These calculated values have been blurred a little, so none is exact

{"formula": "monoclinic HfO₂", "sg": "#14", "case": "Nb_Hf–Oᵢ center", "xc": "approximate HSE06 hybrid DFT", "remark": "Nb_Hf–O_i(+1) is lower with its parts further apart", "E_bind for Nb_Hf⁺¹ + Oᵢ⁰ ⇌ (Nb_Hf-Oᵢ)⁺¹ (> 0 is attractive) [eV]": -0.25}